# Predictions of a model fitted to DFT for known or invented materials

GaKO$_6$Pb$_2$ [R3] by ML-r2SCAN+U shifted to the HSE06 gap => refractive index at 589 nm (across c) 2.3